Rough figures, taken from calculations and perturbed at random

Compound & Case & Functional & Remark & Result \\
\hline
4H-SiC & nearest-neighbour pair of B occupying one C site and a single Ga atom replacing Si & approximate HSE06 & - & 0/-1 level, VBM-referenced 1.42 eV \\
α-quartz SiO2 & 1NN complex of the V_Si defect with Ge substituting for Si & approximate HSE06 & Ge_Si–v_Si(-2) can rearrange into a lower defect; Ge_Si–v_Si(-2) may not be converged; Ge_Si–v_Si(-4) has rearranged away from the named sites; Ge_Si–v_Si(-4) may not be converged; Ge_Si–v_Si can rearrange into a lower defect & ε(-2/-4) referenced to the valence band edge 5.09 eV \\